Rough figures, taken from calculations and perturbed at random.

In the case of diffusion of silicon-site germanium via silicon vacancies in C54 titanium disilicide, the upper bound to the energy barrier for migration in three dimensions from approximate r2SCAN is 0.7 eV.
Note on interstitial titanium diffusion in rutile germanium oxide (+4 charge state) (remark: In r2SCAN a form with the displaced host atom further from the guest, or the host further rearranged, lies up to 0.3 eV below the lowest compact form): upper bound to the energy barrier for migration in three dimensions with approximate r2SCAN is about 1.5 eV.
Evaluating the upper bound to the energy barrier for migration in three dimensions for Ti migration by the vacancy mechanism in NiSi (Pnma, orthorhombic, on Ni's site, paired with a vacancy of Ni) (remark: The lowest form has the vacancy as far from the guest as the definition allows, so they may repel, and be kept together only by the definition) with approximate r2SCAN gives 2.2 eV.
Going by approximate r2SCAN, the upper bound to the energy barrier for migration in three dimensions for Ti migration by the interstitial mechanism in ZrO2 (P21/c, monoclinic, charge +2) (remark: If the spin changes on the way, to 2 unpaired electrons, the barrier in HSE06 could be as low as 2.35 eV) should be 3.03 eV.
The table lists the approximate r2SCAN two-dimensional migration barrier ΔE<sub>m</sub> in the (0 0 1) plane (upper limit) for B migration by the interstitial mechanism in InGaZnO4 (P2/m, ordered crystalline, charge +3) as about 1.55 eV.
For Pt migration by the interstitial mechanism in SiC (P63mc, 4H, charge +2), the upper bound to the energy barrier for migration in three dimensions at the approximate r2SCAN level of theory is 3.09 eV.
Applied to interstitial silicon diffusion in hexagonal lanthanum(III) oxide (+4 charge state) (remark: The lowest form's or the saddle's largest moves, in the smaller cell and then in HSE06, add up to over 0.8 Å, so HSE06's value is less sure), approximate r2SCAN gives the upper bound to the energy barrier for migration in three dimensions as about 3.45 eV.
Note on diffusion of titanium-site gallium via titanium vacancies in hcp titanium: upper bound to the energy barrier for migration in three dimensions with approximate r2SCAN is 1.17 eV.
Approximate r2SCAN predicts the upper bound to the energy barrier for migration in three dimensions for Hf migration by the interstitial mechanism in Ga2O3 (C2/m, β-phase, charge +4) (remark: In r2SCAN a form with the displaced host atom further from the guest, or the host further rearranged, lies up to 0.4 eV below the lowest compact form) to be about 2.40 eV.
The entry for diffusion of titanium-site gallium via titanium vacancies in anatase titanium(IV) oxide (-5 charge state) (remark: The guest and the vacancy have formal charges of one sign, so they may repel, and be kept together only by the definition) records the approximate r2SCAN upper bound to the energy barrier for migration in three dimensions as 2.4 eV.
The predicted two-dimensional migration barrier ΔE<sub>m</sub> in the (1 1 0) plane (upper limit) for diffusion of germanium-site gallium via germanium vacancies in rutile germanium oxide (-5 charge state) (remark: The guest and the vacancy have formal charges of one sign, so they may repel, and be kept together only by the definition), using approximate r2SCAN, is 2.91 eV.
The approximate r2SCAN result for the upper bound to the energy barrier for migration in three dimensions of interstitial tantalum diffusion in monoclinic zirconium oxide (+5 charge state) (remark: The lowest form's or the saddle's largest moves, in the smaller cell and then in HSE06, add up to over 0.8 Å, so HSE06's value is less sure) is about 2.3 eV.
For diffusion of oxygen-site fluorine via oxygen vacancies in θ-aluminium oxide (+3 charge state) (remark: The guest and the vacancy have formal charges of one sign, so they may repel, and be kept together only by the definition), we find the approximate r2SCAN two-dimensional migration barrier ΔE<sub>m</sub> in the (1 0 0) plane (upper limit) to be 2.05 eV.
If approximate r2SCAN is used for interstitial hydrogen diffusion in θ-aluminium oxide (+1 charge state), the resulting two-dimensional migration barrier ΔE<sub>m</sub> in the (2 0 -1) plane (upper limit) is about 0.98 eV.
In approximate r2SCAN, the upper bound to the energy barrier for migration in three dimensions associated with vanadium migration by the interstitial mechanism in HfSiO4 (I41/amd, zircon-type, charge +2, unpaired electrons: 3) is 3.04 eV.
